Values estimated by a neural network.

Task: estimate the ML-r²SCAN+U result for F6TlW [R-3, no. 148] (temp. 300 K).
Answer: 90% thermal conductivity accumulation frequency 197 cm^-1

Task: estimate the ML-r²SCAN+rVV10 result for SAu7Mg4Cd4Bi8 [I-4m2].
Answer: crystal density 10 g/cm3